# Machine-learning estimates for materials that may not exist

AgVOF3 (C2/m) by ML-r2SCAN+U -> transverse sound velocity 1.86 km s⁻¹
divanadium pentoxide (C2/m) by ML-r2SCAN+rVV10 shifted to the HSE06 gap -> Abbe value 15.4
SrIn3Ge2 (C2/m) by ML-DFT-r2SCAN -> imaginary part of the dielectric constant due to interband transitions at 1.5 eV 33.4
potassium hexafluorobromate(V) (R$\bar{3}$m) by ML-DFT-r2SCAN -> hydrostatic bulk modulus 21 GPa